Compound  Space group  Case  Functional  Remark  Result
CaHfO3  Pnma  Hf on Ca's site  ML-HSE06  further charges may be stable  ε(+/0) − E_v 5.7 eV
CdInAsS  Pmn21  (010) surface  ML-r2SCAN  -  surface energy γ 0.4 J/m²
MgF2(110)/NaBr(100) interface  -  -  ML-r2SCAN+rVV10 with HSE06 band edges  -  VBM of MgF2 relative to NaBr -3.9 eV
C (carbon)  No. 194  dilute limit of O doping  ML-r2SCAN+rVV10  -  ΔH_sol (elemental solute reference) 3.6 eV
InxGa1−xSb (x = 0.25)/ZnSe (substrate: InAs(001))  -  -  ML-HSE06+SOC  this method failed a lab check  VBM of In0.25Ga0.75Sb relative to ZnSe 1.3 eV
HgIn4P4S  No. 160  point defect N_S, in the growth that favours it most  ML-r2SCAN+rVV10 with HSE06 band edges  further charges may be stable  ΔH_f (E_F = E_VBM + E_g/2) 3.2 eV
schafarzikite-type MnSb2O4  -  at 300 K  ML-r2SCAN+U  -  lattice thermal conductivity without isotope scattering 2.5 W m-1 K-1
Lu3InO6  No. 36  point defect In_i, in the growth that favours it most  ML-r2SCAN with HSE06 band edges  further charges may be stable  ΔH_f (E_F = E_VBM + E_g/2) 2.5 eV
Ca5GeP2  No. 160  -  ML-r2SCAN  -  ΔH_f -1.0 eV/atom
(Nb0.55Ta0.45)2O5 glass  -  -  ML-r2SCAN  a learned potential made the glass  dielectric constant κ (static) 22
La8Au2Zn  No. 31  -  ML-r2SCAN+rVV10  -  bulk modulus 40 GPa
AsOCl in bilayer form  -  -  ML-r2SCAN+rVV10  this method failed a lab check  separation work 0.21 J/m²
Ca24Ni7PdO32  No. 12  -  ML-PBE0  -  predicted band-gap energy 3.7 eV
DyAgTe2  P3m1  (10-12) surface  ML-r2SCAN  -  surface energy γ 0.3 J/m²
HgCdTe2  No. 31  point defect Zn_Cd  ML-HSE06  further charges may be stable  ε(+/0) − E_v 0.0 eV
La8NiAg2(10-1)  No. 12  -  ML-r2SCAN  -  work function 2.8 eV